Estimated by a model fitted to DFT

With ML-r2SCAN+rVV10, we obtain for C2/m TiO(20-1) on Fm-3m CrN(100) (remark: this method failed a lab check: work of separation) an interfacial work of separation of 3.65 J/m².
Calculations on Pm-3m KMgH3(110) on I4mm BaSrTi2O6(100) [perovskite (110)] with ML-r2SCAN+rVV10 yield an interfacial work of separation of 2.07 J/m².
With ML-r2SCAN+rVV10, we obtain for a MgCu2-type HfMo₂(111)/cubic Ti₂C(111) junction an interfacial work of separation of 5.74 J/m².
Calculations on an orthorhombic Cu₃Sn(100)/CaCu5-type ThIr₅(0001) junction with ML-r2SCAN+rVV10 yield an interfacial work of separation of 3.89 J/m².
Calculations on a monoclinic CuNbO₃(110)/tetragonal Ca₄Sb₂O(001) junction with ML-r2SCAN+rVV10 yield an interfacial work of separation of 0.97 J/m².
Calculations on Pnma Cs2S(100) on Fm-3m Na2Se(110) with ML-r2SCAN+rVV10 yield an interfacial work of separation of 0.33 J/m².
Calculations on Pm-3m NbO(100) on P-31m CdAs2O6(10-12) with ML-r2SCAN+rVV10 (remark: this method failed a lab check: work of separation) yield an interfacial work of separation of 3.42 J/m².
Calculations on a cubic Laves phase NdMg₂(110)/cubic Mo₃Ga(110) junction with ML-r2SCAN+rVV10 yield an interfacial work of separation of 3.34 J/m².
Calculations on a Fe2P-type Pd₂Si(101̄0)/monoclinic CuAl(112̄) junction with ML-r2SCAN+rVV10 yield an interfacial work of separation of 3.15 J/m².
With ML-r2SCAN+rVV10, we obtain for a face-centered cubic Au(111)/tetragonal CuAl₂(110) junction an interfacial work of separation of 2.54 J/m².
With ML-r2SCAN+rVV10, we obtain for Pm-3m TbZn(100) on C2/c LuNbO4(110) (remark: this method failed a lab check: work of separation) an interfacial work of separation of 1.78 J/m².
With ML-r2SCAN+rVV10, we obtain for a cubic TmAu(111)/cubic C(111) junction (remark: this method failed a lab check: work of separation) an interfacial work of separation of 3.28 J/m².
With ML-r2SCAN+rVV10, we obtain for a cubic SrMg(110)/3C-Ag(110) junction an interfacial work of separation of 1.88 J/m².
Calculations on a cubic SrS(100)/rhombohedral CdCN₂(112̄0) junction with ML-r2SCAN+rVV10 yield an interfacial work of separation of 0.64 J/m².
Calculations on a tetragonal Ir₃Si(001)/orthorhombic Sb₂Se₃(100) junction with ML-r2SCAN+rVV10 (remark: this method failed a lab check: work of separation) yield an interfacial work of separation of 2.3 J/m².
With ML-r2SCAN+rVV10, we obtain for Pt3Sn(111) on TiSi2(010) (C54 structure) (remark: this method has passed no lab check, and failed one on pairs that react) an interfacial work of separation of 3.57 J/m².
Calculations on Cmcm TaB(111) on R-3 BaSnF6(10-10) with ML-r2SCAN+rVV10 (remark: this method failed a lab check: work of separation) yield an interfacial work of separation of 1.48 J/m².
Calculations on a L12 ThRh₃(111)/cubic LaCd(111) junction with ML-r2SCAN+rVV10 yield an interfacial work of separation of 3.21 J/m².
With ML-r2SCAN+rVV10, we obtain for a trigonal Sc₂C(0001)/cubic ZnSe(110) junction (remark: this method failed a lab check: work of separation) an interfacial work of separation of 2.08 J/m².
With ML-r2SCAN+rVV10, we obtain for a cubic NiAl(111)/CaFe2O4-type SrY₂O₄(100) junction (remark: this method failed a lab check: work of separation) an interfacial work of separation of 1.19 J/m².
With ML-r2SCAN+rVV10, we obtain for a cubic LaB₆(111)/hexagonal Si₃N₄(101̄0) junction (remark: this method failed a lab check: work of separation) an interfacial work of separation of 1.89 J/m².
With ML-r2SCAN+rVV10, we obtain for a tetragonal TiH₂(101)/rhombohedral MoS₂(0001) junction (remark: this method failed a lab check: work of separation) an interfacial work of separation of 1.24 J/m².
Calculations on a bct In(001)/monoclinic Y₂Si₂O₇(110) junction with ML-r2SCAN+rVV10 (remark: this method failed a lab check: work of separation) yield an interfacial work of separation of 0.54 J/m².
Calculations on a cubic SnTe(100)/cubic Mg₃NF₃(100) junction with ML-r2SCAN+rVV10 yield an interfacial work of separation of 0.51 J/m².